Estimates for ideal, clean interfaces

Calculations on a ZrTe(101̄1)/PbSb₂O₆(101̄1) stack with ML-estimated r²SCAN+rVV10 (remark: this method failed a lab check: work of separation) yield a work of separation of 3.43 J/m². With ML-estimated r²SCAN+rVV10, we obtain for R-3 CaPdF6(01-12) on P63/mmc YCuO2(10-10) a work of separation of 1.11 J/m². Calculations on Cmmm Ta5B6(010) on Cmc21 Ag2GeS3(110) with ML-estimated r²SCAN+rVV10 (remark: this method failed a lab check: work of separation) yield a work of separation of 3.08 J/m². With ML-estimated r²SCAN+rVV10, we obtain for a BaAgP(101̄0)/Ge(100) stack a work of separation of 1.39 J/m². Calculations on Pt(001) bonded to Ta-terminated TaN(0001) (ε-TaN structure) with ML-estimated r²SCAN+rVV10 (remark: this method has passed no lab check, and failed one on pairs that react) yield a work of separation of 6.44 J/m². Calculations on Im-3m W(110) on Pm-3m BaMoO3(100) with ML-estimated r²SCAN+rVV10 yield a work of separation of 2.97 J/m². Calculations on a Cr₂AlC(0001)/Al₄CO₄(110) stack with ML-estimated r²SCAN+rVV10 (remark: this method failed a lab check: work of separation) yield a work of separation of 1.24 J/m². With ML-estimated r²SCAN+rVV10, we obtain for Sr(111) bonded to PtCoO₂(011̄2) (delafossite type) (remark: this method has passed no lab check, and failed one on pairs that react) a work of separation of 2.35 J/m².